orthorhombic Hg2S3Zn (space group Cmc21), (100) surface plane, from the bulk band edges; ML-DFT-HSE06; ionization potential 6.20 eV
orthorhombic CeCsI9KPb2 (space group Cmmm), (061) surface plane, from the bulk band edges; ML-DFT-HSE06; ionization potential 6.28 eV